Estimates from a network trained on simulations for materials that may not exist (not calculations):

We ran ML-r²SCAN+rVV10 on a CuGaS$_{2}$(101) (I-42d)/SrTiO$_{3}$(110) (Pm-3m) junction (remark: this method failed a lab check) and found that its work of separation (WoS) is 0.83 J m-2.

We ran ML-HSE06 hybrid DFT on TlGdSiSb$_{6}$S$_{13}$ (C2/c) and found that its predicted electronic band gap is 2.24 eV.

We ran ML-r2SCAN meta-GGA on In in dilute solid solution in Au (Fm-3m) and found that its enthalpy of dissolution of the solute from its elemental form is -0.61 eV.

We ran ML-r2SCAN meta-GGA on LaTiO$_{x}$N$_{y}$ glass (La:Ti = 85:15, O:N = 84:16) (remark: a learned potential made the glass) and found that its static dielectric constant ε$_{0}$ is 26.8.

When Al$_{2}$Nb$_{3}$ (I4/mmm) is calculated with ML-r2SCAN meta-GGA, the incompressibility is 154 GPa.

We ran ML-r2SCAN meta-GGA on CaYHf2C8 (P312) and found that its average linear thermal expansion coefficient at room temperature is 7.6 ×10⁻⁶ K⁻¹.

We ran ML-r2SCAN meta-GGA on TiZrZnO$_{5}$ (P2$_{1}$2$_{1}$2$_{1}$) (remark: without LO-TO splitting) and found that its ω$_{max}$(Γ) is 817 1/cm.

We ran ML-r2SCAN meta-GGA on AlCo$_{2}$Li$_{2}$Ge (Pmc2$_{1}$) and found that its plasma frequency ω$_{p}$ is 2.28 eV.